Throughout this document, values are a machine-learned model's estimates of what the named functional would produce, not calculations or measurements. Some random noise has been added.

When the TiAl(101)/HfO2(-111) (baddeleyite structure) interface after the addition of N at a coverage of 0.90 ML (remark: not checked against measurements) is treated with ML-predicted r2SCAN, the work of adhesion (energy per area to part the interface into relaxed surfaces, leaving the impurity where the energy is lower) is about 1.29 J/m2.
Note that the ML-predicted r2SCAN+rVV10 film-substrate work of separation (including relaxation, with the impurity remaining on the surface where it is more stable) for an overlayer of Ca(001) on rhenium diboride-type ReB2(11-20) with a sheet density of 4.5e14 Zr atoms per cm² at the buried interface (remark: this method has passed no lab check, and failed one on pairs that react) is about 2.49 J/m2.
Turning to B-ended NbB2(0001) (aluminium diboride structure) covered first with 3.4 N atoms per square nanometre and then with Rh(001) (remark: not checked against measurements), the ML-predicted r2SCAN relaxed separation work amounts to 3.23 J/m².
According to ML-predicted r2SCAN, the relaxed separation energy per unit area for an interface holding 4.1e14 Cl atoms per square centimetre between Cu(001) and ζ-Fe2N-type Mo2C(111) (remark: not checked against measurements) equals 0.6 J/m².
Evaluating the work of adhesion (energy per area to part the interface into relaxed surfaces, leaving the impurity where the energy is lower) for the Cd(0001)/B-ended aluminium diboride-type ZrB2(0001) interface with a sheet density of 1.3e15 H atoms per cm² (remark: this method has passed no lab check, and failed one on pairs that react) with ML-predicted r2SCAN+rVV10 gives about 0.3 J/m².
The ML-predicted r2SCAN value of the relaxed work of adhesion for Cu(111) deposited over F at a coverage of 0.15 ML on Ta-ended ε-Fe2N-type Ta2N(0001) (remark: not checked against measurements) is about 2.4 J/m2.
Q: What is the ML-predicted r2SCAN+rVV10 interfacial work of separation for the Pt(111)/Pt-ended delafossite-type PtCoO2(0001) interface after the addition of 8.3e14 F atoms per square centimetre (remark: this method has passed no lab check, and failed one on pairs that react)? A: 1.9 J/m².
In this work, the work of separation (relaxed separated slabs minus the joined interface, per unit area, with the impurity on its preferred side) for the interface between RuAl(110) and ζ-Fe2N-type W2C(111) containing 1.0e15 Cr atoms per square centimetre (remark: this method has passed no lab check, and failed one on pairs that react) at the ML-predicted r2SCAN+rVV10 level is 4.59 J/m².
The short answer is that the ML-predicted r2SCAN relaxed separation work for Ir(111) on Sr-ended SrHfO3(010) (orthorhombic perovskite structure) with 2.0e14 Cl atoms per square centimetre trapped beneath the film (remark: not checked against measurements) is 0.50 J/m2.
The relaxed work of separation (cost per unit area of detaching the film, with the impurity on the more favourable face) for In(101) in contact with Hf-ended SrHfO3(101) (orthorhombic perovskite structure) across an interface containing 1.2e15 atoms/cm² of Cl (remark: not checked against measurements), according to ML-predicted r2SCAN, is 0.3 J/m2.
Note that the ML-predicted r2SCAN relaxed work of separation for Nb(110) deposited over 4.0e14 Cr atoms per square centimetre on Si-ended X1 oxyorthosilicate-type La2SiO5(010) (remark: not checked against measurements) is 1.1 J/m².
The ML-predicted r2SCAN+rVV10 number for the relaxed work of separation (impurity left on the energetically preferred surface) of the Sb(0001)/W2C(111) (ζ-Fe2N structure) interface with Ti at a dose of 1.1e15 cm^-2 (remark: this method has passed no lab check, and failed one on pairs that react) is 2.83 J/m².
ML-predicted r2SCAN separation energy per unit area (after relaxation, impurity kept on the side that minimizes the energy) for HfO2(101) (tetragonal zirconia structure) coated with Os(0001), with N at a coverage of 0.86 ML at the boundary (remark: not checked against measurements): about 0.2 J/m².
The predicted work of separation (relaxed separated slabs minus the joined interface, per unit area, with the impurity on its preferred side) for C-ended WC(0001) (tungsten carbide structure) coated with Pd(001), with 1.1e15 atoms/cm² of P at the boundary (remark: this method has passed no lab check, and failed one on pairs that react), using ML-predicted r2SCAN+rVV10, is 2.8 J/m2.
